Output of a DFT surrogate for materials that may not exist.

[ML-r2SCAN+rVV10 and r2SCAN] monoclinic WMoHg4O8 [C2/c, monoclinic]: m_pol (holes) = 1.2 mₑ
[ML-DFT (r2SCAN)] orthorhombic SnV [Cmcm, orthorhombic]: hydrostatic bulk modulus = 78 GPa